Values estimated by a neural network for known or invented materials (not simulated directly):

With an ML model of a dielectric-dependent hybrid + spin-orbit coupling, we obtain for PbHfO3/La0.5Y0.5ScO3 on Sr0.5Pb0.5Hf0.5Ti0.5O3(001) (remark: this method failed a lab check) a hole barrier from PbHfO3 into La0.5Y0.5ScO3 of 0.8 eV.
Calculations on a vacancy on the As sublattice in ZnGe2BAs3 (space group C2/c, monoclinic) (defect formation energy minimized over growth conditions) with ML-r2SCAN with HSE06 band edges (remark: further charges may be stable) yield a defect formation energy at mid-gap of 2.1 eV.
Calculations on P42/mnm CrO2(110) on P-3m1 PtSe2(0001), fit 2 with ML-r2SCAN+rVV10 (remark: this method failed a lab check) yield a work of separation W_sep of 0.5 J/m^2.
With ML-r2SCAN with HSE06 band edges, we obtain for interstitial N in Be4WN4 (space group P3m1) (in the growth that favours it most) (remark: further charges may be stable) a defect formation energy at mid-gap of 4.7 eV.
Calculations on non-crystalline Si0.41Ba0.3P0.29Ox with ML-r2SCAN (remark: a learned potential made the glass) yield a zero-frequency dielectric constant of 7.5.
Calculations on monolayer PtTe2 on TiTe2 with ML-r2SCAN+rVV10 with HSE06 band edges (remark: this method failed a lab check) yield a φ_Bn of 0.8 eV.
With ML-r2SCAN, we obtain for non-crystalline Ag–As–Se (37 at.% Ag, 20 at.% As and 43 at.% Se) (remark: a learned potential made the glass) a zero-frequency dielectric constant of 20.
Calculations on hexagonal WSe2 (0001) grown on cubic La2Zr2O7 (110) with ML-r2SCAN+rVV10 with HSE06 band edges yield a hole barrier from WSe2 into La2Zr2O7 of 1.5 eV.
Calculations on Cu3Au (111) in contact with wurtzite-type AlN (10−10) with ML-r2SCAN+rVV10 with HSE06 band edges yield a φ_Bn of 3.2 eV.
Calculations on a pair of Ga_Ca and Ca_Ga antisite defects in CaGa2O4 (space group P2_1/m, monoclinic) (charge: 0) with ML-r2SCAN yield a site-exchange energy for two neighboring atoms of 3.7 eV.
Calculations on Ca6Mg2Ni6Sn4Pd15 (space group P1, triclinic) with ML-r2SCAN yield a G of 36 GPa.
With ML-r2SCAN, we obtain for Ca2CuAl3 (space group P2_1/m, monoclinic) a G of 35 GPa.